Estimates, from a fitted model

Columns: ML-estimated band gap [eV]; ML-estimated thermal conductivity [W/(m K)]; ML-estimated incompressibility [GPa]; ML-estimated volume per atom [Å³]; ML-estimated static relative permittivity
K2.8Zn0.74Nb0.26Cl6: 3.7, 0.72, 16, 28.5, 6.1
Ag0.4Li0.6AlS2: 3.8, 1.5, 54, 20.4, 7.2
CdP0.6As1.4: 1.2, 1.7, 46, 23.9, 16.3
Ca2SmInTe5: 1.3, 0.74, 35, 32.2, 17.1
Co3PBr3: 1.7, 1.7, 32, 20.9, 8.2
LiNd0.8La0.2P4O12: 7.8, 2.1, 62, 12.70, 7.0
Co0.9Cu0.1Cl2: 3.4, 2.4, 24, 21.4, 5.3
NaTlSe2 (Fm-3m, cubic): 1.5, 0.70, 26, 26.2, 18.2
LiNb0.4Ta0.6O3: 4.1, 3.7, 130, 10.55, 42.5
BaTlAsO4: 3.9, 1.3, 45, 17.63, 15.7
Pr3Te3N: 1.3, 1.3, 45, 29.8, 19.3
Cd0.6Zn0.4GaAlSe4: 2.8, 1.7, 44, 24.8, 9.4
Ba9Hf3Ge2Se19: 1.7, 0.52, 39, 29.6, 15.8
CuFLaNb2O7: 2.3, 1.6, 110, 12.94, 31.6
TaI5: 1.3, 0.69, 11, 38.6, 7.6
Cu2TiO3F2: 2.5, 2.7, 90, 11.39, 13.5
Dy0.11Cu0.89In5S8: 1.4, 2.4, 66, 22.5, 13.2
KNbTl0.2Cu1.8S4: 2.3, 1.2, 27, 23.6, 7.9
ordered Mg0.5Cd0.5Te (F-43m, cubic): 2.4, 2.7, 39, 33.1, 8.7
RbSnIBr2: 1.9, 0.38, 15, 38.8, 19.6
CuH6C4S6: 2.1, 2.3, 13, 14.45, 5.1
Ba0.9Sr0.1Al2Si3N4O4: 5.0, 3.9, 110, 13.06, 8.7
K0.08Rb0.92F: 10.0, 1.4, 28, 22.6, 6.3
Ho3Tm(SeO)3 (P-1, triclinic): 2.3, 2.3, 90, 19.23, 16.9